Surrogate-model predictions

Within surrogate HSE06, Ca replacing B adjacent to Be replacing B (Ca(B)–Be(B)) in h-BN [P63/mmc, #194] is found to have a binding energy of the complex (Be(B)^-1 + Ca(B)^0 ⇌ (Be(B)–Ca(B))^-1, positive if bound) of 0.66 eV.
Within ML-estimated HSE06, As on Se's site next to interstitial Cu in 2H-WSe2 [P63/mmc] is found to have a binding energy of the complex (Fermi energy at mid-gap, positive if bound) of 0.65 eV.
Within ML-estimated HSE06, a Cl interstitial adjacent to Ca replacing Ga (Cl(i)–Ca(Ga)) in wurtzite GaN [P63mc, #186] is found to have a binding energy of the complex (Ca(Ga)^-1 + Cl(i)^+1 ⇌ (Ca(Ga)–Cl(i))^0, positive if bound) of 1.01 eV.
Within estimated HSE06, Re replacing Al adjacent to Ca replacing Al (Re(Al)–Ca(Al)) in α-Al2O3 is found to have a binding energy of the complex (Ca(Al)^-1 + Re(Al)^0 ⇌ (Ca(Al)–Re(Al))^-1, positive if bound) of 0.2 eV.
A Na interstitial adjacent to Y replacing Zr (Na(i)–Y(Zr)) in ordered Hf0.5Zr0.5O2 [Pc, #7] (long-range-ordered alloy) was studied in ML-estimated HSE06, where its binding energy of the complex (Y(Zr)^-1 + Na(i)^+1 ⇌ (Y(Zr)–Na(i))^0, positive if bound) equals 0.22 eV.
A P substitutional adjacent to an Ag substitutional (P(Si)–Ag(Si)) in c-Si was studied in ML-estimated HSE06, where its binding energy of the complex (Ag(Si)^-2 + P(Si)^+1 ⇌ (Ag(Si)–P(Si))^-1, positive if bound) equals 1.43 eV.
Within ML-estimated HSE06, N replacing O adjacent to As replacing Sc (N(O)–As(Sc)) in bixbyite Sc2O3 is found to have a binding energy of the complex (As(Sc)^+2 + N(O)^-1 ⇌ (As(Sc)–N(O))^+1, positive if bound) of 2.06 eV.
S replacing O adjacent to F replacing O (S(O)–F(O)) in alpha-quartz SiO2 [P3221, #154] was studied in estimated HSE06, where its binding energy of the complex (neutral defects, positive if bound) equals 0.53 eV.